Neural-network predictions (not simulated directly)

We ran ML-r2SCAN+U on MoSn3MnTi5P6O30 (space group P-1, no. 2) and found that its hole eff. mass is 14.7 m0.

We ran ML-r²SCAN on Rh5Al (space group C2/m) and found that its plasma energy is 4.52 eV.

We ran ML-r2SCAN+rVV10 on Ga7Rb2S (space group R-3m, no. 166) and found that its estimated energy band gap is 0.00 eV.

We ran ML-r2SCAN+rVV10 on Zn(0001) on NbC(110) (rock salt structure) (remark: this method failed a lab check) and found that its work of separation W_sep is 2.68 J/m2.

We ran ML-r2SCAN with HSE06's shift on amorphous Si0.68Al0.21Ge0.11O1.89 (remark: a learned potential made the glass; this method failed a lab check) and found that its estimated Tauc gap is 5.87 eV.

We ran ML-r2SCAN with HSE06 band edges on a H interstitial in ordered Mg0.25Zn0.75Se (space group I-42m, no. 121) (under the most favorable growth conditions for the defect) (remark: further charges may be stable) and found that its formation energy with the Fermi level at midgap is 1.99 eV.

We ran ML-r2SCAN+U on MnCa6O8 (space group Fm-3m, no. 225) and found that its effective mass of electrons is 1.26 m0.

When YBa3O4 (space group P2/c, no. 13) is calculated with ML-r2SCAN+rVV10 (remark: without LO-TO splitting), the highest phonon wavenumber at q = 0 (without LO–TO splitting) is 428 1/cm.

When double perovskite SnMgLa2O6(010) (from the bulk band edges) is calculated with ML-r²SCAN, the valence band maximum below the vacuum level is 6.61 eV.

We ran ML-r²SCAN on AgPtPdMg (space group Pmmm, no. 47) and found that its rigidity modulus is 52 GPa.

When IrRu5Cr2 (space group Amm2, no. 38) is calculated with ML-r²SCAN, the enthalpy of formation is -0.02 eV per atom.

When Ge_i diffusion in BeGe (space group P2_13, no. 198) (path: the easiest) is calculated with ML-r2SCAN on a learned potential's paths, the migration barrier Em is 0.20 eV.